Machine-learning estimates, not calculations

4H-silicon carbide, zinc incorporated on the carbon sublattice adjacent to tellurium incorporated on the silicon sublattice (Zn_C–Te_Si) by ML-predicted DFT-HSE06 → binding energy (positive means attraction) for Te_Si (q = +2) + Zn_C (q = 0) ⇌ (Te_Si–Zn_C) (q = +2) 1.19 eV
hafnium oxide (Pca2_1), oxygen vacancy defect adjacent to tin incorporated on the hafnium sublattice (Vac_O–Sn_Hf) by surrogate DFT-HSE06 → binding energy (positive means attraction) for neutral defects 1.54 eV